Surrogate-model predictions

Calculations on the Fe_Hf-N_i complex in HfO2 (space group Pca21) with estimated HSE06 (remark: shallow levels aren't counted) yield a transition level above valence band (0/-1) of 2.7 eV.
Calculations on Mo on Si's site next to interstitial N in hafnon (HfSiO4) with ML-predicted HSE06 (remark: shallow levels aren't counted) yield a thermodynamic charge transition level (-1/-2) from the valence band of 5.07 eV.
With ML-estimated HSE06, we obtain for the nearest-neighbour configuration of Cu at an interstitial site and a single Zr vacancy in HfZrO4 (space group Pc) (an ordered alloy) (remark: shallow levels aren't counted) a +2/+1 ionization level above the VBM of 0.88 eV.
With ML-HSE06, we obtain for Si on the Al site paired with a Al vacancy with charge -2 in zinc-blende AlAs a migration barrier of 2.47 eV.